Neural-network predictions for materials that may not exist (not first-principles results).

We ran ML-r2SCAN+rVV10 on a learned potential's paths on S migration by the vacancy mechanism in InBiS3 in Pnma (charge: -2, path: the easiest) and found that its migration barrier is 0.83 eV.
When the lithium manganese uranium selenide LiMnUSe4 in Imma, orthorhombic is calculated with ML-r2SCAN+rVV10, the plasma frequency is 1.01 eV.
When La_Ca in calcium zinc antimonide CaZn2Sb2 in P-3m1, trigonal (growth conditions most conducive to defect formation) is calculated with ML-r2SCAN+rVV10 with HSE06 band edges (remark: further charges may be stable), the formation energy with Fermi level in mid gap is 0.44 eV.
We ran ML-r2SCAN+rVV10 on a learned potential's paths on Ge migration by the vacancy mechanism in Ge4SeS3 in I-4m2 (charge: 2, path: the easiest) and found that its migration barrier is 0.79 eV.